formula & theory & remark & valence offset (film less substrate) [eV] \\
\hline
Amm2 KNbO3(010) on Fd-3m Ge(110), fit 4 & ML-r2SCAN+rVV10 with HSE06 band edges & - & -3.72 \\
brownmillerite-type Ca$_{2}$Al$_{2}$O$_{5}$(110)/tetragonal PbClF(001) heterojunction & ML-r2SCAN+rVV10 with HSE06 band edges & - & 2.25 \\
tetragonal Dy$_{2}$O$_{2}$Te(101)/monoclinic Y$_{2}$GeO$_{5}$(20-1) heterojunction & ML-r2SCAN+rVV10 with HSE06 band edges & 4f levels left out & 3.47 \\
rock-salt KF(100)/cubic RbMnF$_{3}$(100) heterojunction & ML-r2SCAN+rVV10 with HSE06 band edges & - & -3.01 \\
Fm-3m PbTe(100) on P41212 SiO2(101) & ML-r2SCAN+rVV10 with HSE06 band edges & - & 3.86 \\
F-43m AlP(110) on Cmc21 Ag2GeS3(110), fit 2 & ML-r2SCAN+rVV10 with HSE06 band edges & - & -0.13 \\
trigonal AgScSe$_{2}$(10-10)/orthorhombic Ag$_{2}$BaSnS$_{4}$(010) heterojunction & ML-r2SCAN+rVV10 with HSE06 band edges & - & -0.14 \\
F-43m GaN(111)A on P63mc CdSe(0001)A & ML-r2SCAN+rVV10 with HSE06 band edges & - & -0.67 \\
trigonal La$_{2}$O$_{3}$(0001)/rhombohedral LaAlO$_{3}$(0001) heterojunction & ML-r2SCAN+rVV10 with HSE06 band edges & - & 0.77 \\
orthorhombic BaTiO$_{3}$(100)/cubic CdSe(110) heterojunction & ML-r2SCAN+rVV10 with HSE06 band edges & - & -1.94 \\
cubic BaSe(100)/cubic LaAlO$_{3}$(110) heterojunction & ML-r2SCAN+rVV10 with HSE06 band edges & - & 2.02 \\
monoclinic Pb$_{2}$O$_{3}$(10-1)/trigonal BaSb$_{2}$O$_{6}$(10-12) heterojunction & ML-r2SCAN+rVV10 with HSE06 band edges & - & 1.62 \\